Estimates, from a fitted model

ML-estimated Young's modulus E [GPa]
Na₄Sn₂₃ = 39.7
ZnCr₇ = 237
Ti0.81Hf0.19N [Fm-3m] = 447
Co0.912Ni2.128Al0.88Ta0.08 = 211
Ce₀.₆₉Gd₀.₃₁ = 36.8
Ca₀.₉₂Pd₄As₄.₄₁Sn₇.₅₉ = 90
Zr₀.₉₇In₀.₀₃ = 97
tetragonal RbAlGe [P4/nmm] = 44.7
Ba₁₄Zn₄Co₂N₇ = 33.8
Ni2AlB2 = 254
Si3Ni5 = 199
Mg(AlF₄)₂ = 144
TaGe = 226
VSi = 285
SrMg₁₅In₉Ag = 58
HfNiSb = 159
HfCd0.0985N1.8715 = 304
triclinic Ni₂SnS₄N₄ [P1̄] = 75
Y₆Sn₅ = 92
Hf₂SiSn = 172
GaHg₃Ru₄ = 153
KNdEuH2O2 = 76
Eu₀.₀₃Y₀.₉₇ = 60
K₃Nd₂Ag₉Ge₇ = 77
Ta₇Mn₆ = 279
Nb2NAs = 298
Lu₃MgWN₅ = 317
Eu4HfN4 = 127
Pd₁.₃Fe₁.₇Sb = 92
Ca₂Br₂O = 40.3
Er3P2 = 114
Ta0.33Fe0.335Al0.3183Pt0.0168 [P63/mmc] = 253